# Estimates from a network trained on simulations for materials that may not exist

| Compound | Space group | System | Theory | Remark | Result |
|---|---|---|---|---|---|
| CrSe (chromium(II) selenide) | P3̄m1 | neutral V_Se, Se-rich | ML-r²SCAN+rVV10 | - | E_form 3.02 eV |
| O₇SeZr₄ | P1̄ | (11̄2) face | ML-r²SCAN+rVV10 | - | surface energy 1.04 J/m2 |
| Hg₃O₆RhY | R3̄c | N_O | ML-r²SCAN with HSE06 band edges | further charges may be stable | charge-state transition level (0/-1) referenced to the VBM 1.54 eV |
| Ag₉Bi₄Mg₈Zn₃ | P4/n | - | ML-r2SCAN meta-GGA | - | ΔHf -0.12 eV atom⁻¹ |
| β-(Al₀.₃₇₅Ga₀.₆₂₅)₂O₃/β-Al₀.₇₅In₀.₂₅GaO₃, (2̄01) orientation, at the in-plane lattice constant of β-Al₁.₂₅In₀.₅Ga₀.₂₅O₃ | - | - | an ML model of a dielectric-dependent hybrid + spin-orbit coupling | this method failed a lab check | conduction-band offset (β-Al₀.₇₅In₀.₂₅GaO₃ minus β-Al₀.₇₅Ga₁.₂₅O₃) -0.02 eV |
| AsRuTa | F4̄3m | Te_As, in the growth that favours it most | ML-r²SCAN with HSE06 band edges | further charges may be stable | formation energy for EF in the middle of the band gap 0.51 eV |
| Pd₂Rh₂Ti₃ | C2/m | - | ML-r2SCAN meta-GGA | - | bulk modulus B0 184 GPa |
| As₄Ca₃Cs₃K₃Te₉ | Pmc2₁ | at 300 K | ML-r²SCAN+rVV10 | - | lattice thermal conductivity κl in the absence of isotopic disorder 0.34 W/m·K |
| Cu₂S₃Si | Cmc2₁ | Cu_Si | ML-HSE06 hybrid DFT | further charges may be stable | charge-state transition level (0/-1) referenced to the VBM 0.31 eV |
| bilayer of GaSiTe₃ | - | - | ML-r²SCAN+rVV10 | this method failed a lab check | work of adhesion (Wad) 0.271 J/m2 |
| InN(101̄0) with a BeO(101̄0) overlayer | - | - | ML-r²SCAN+rVV10 with HSE06 band edges | - | valence-band offset (BeO minus InN) -2.68 eV |
| NbRhS₄ | Pmn2₁ | - | ML-r²SCAN+rVV10 | - | G-modulus 24.5 GPa |
| Ta3Nb6ReIr10 | C2/m | - | ML-r2SCAN meta-GGA | - | predicted bandgap energy 0.00 eV |
| Ag₃BBe₆O₉ | P6̄2m | neutral V_O, O-rich | ML-HSE06 hybrid DFT | - | E_form 4.34 eV |
| As₂₀Be₅Cd₅Ge₆Si₄ | P1̄ | - | ML-HSE06, on the structure from r²SCANh | - | high-frequency dielectric constant (HSE06) 11.3 |
| Hf₅MgN₆ | C2/m | (101̄) face | ML-r2SCAN meta-GGA | - | work function 1.93 eV |
| amorphous Si50Y28Ti22 oxynitride with 19% N | - | - | ML-r2SCAN meta-GGA | a learned potential made the glass | predicted gap with tail states 2.51 eV |
| β-Al₀.₅In₀.₅GaO₃/β-Al₁.₅In₀.₂₅Ga₀.₂₅O₃, (010) orientation, at the in-plane lattice constant of β-Al₀.₇₅Ga₁.₂₅O₃ | - | - | an ML model of a dielectric-dependent hybrid + spin-orbit coupling | this method failed a lab check | valence-band offset (β-Al₀.₅In₀.₅GaO₃ minus β-Al₁.₅In₀.₂₅Ga₀.₂₅O₃) 0.46 eV |
| interface between SnAl and a-Al₂O₃ | - | - | ML-r2SCAN meta-GGA | a learned potential made the glass | unrelaxed work of separation 1.07 J/m2 |
| MoO₂₄Sc₇Y₈ | I4̄m2 | - | ML-r2SCAN meta-GGA | without LO-TO splitting | highest optical phonon frequency at Γ 685 cm⁻¹ |
| Ba₃GaN₃ | Pnma | - | ML-r2SCAN meta-GGA | - | G-modulus 21.1 GPa |
| amorphous Si80Fe20 oxynitride with 40% N | - | - | ML-r2SCAN meta-GGA | a learned potential made the glass | formation energy per atom -1.98 eV atom⁻¹ |
| Pd(111)/SrO(001) (rock salt type) stack | - | - | ML-r²SCAN+rVV10 with HSE06 band edges | - | φBn 2.85 eV |
| AsKSn | P6₃mc | - | ML-r²SCAN+rVV10 | without LO-TO splitting | highest optical phonon frequency at Γ 216 cm⁻¹ |